Machine-learning estimates for materials that may not exist (not first-principles results):

Task: estimate the ML-r2SCAN result for KNa₂VS₄ [Cc, no. 9].
Answer: bulk modulus 21.5 GPa

Q: What does ML-r2SCAN+rVV10 give for Cu₃Au (111) bonded to TiSi (110) (remark: this method failed a lab check)?
A: The work of separation is 2.66 J/m².

Q: What does ML-r2SCAN+U give for nickel fluorosilicate (NiSiF₆) [R3̄, no. 148]?
A: The energy of formation is -3.05 eV/atom.

Q: What does ML-r2SCAN give for Mg₃Fe₂SnS₈ [Pc, no. 7]?
A: The shear modulus is 18.6 GPa.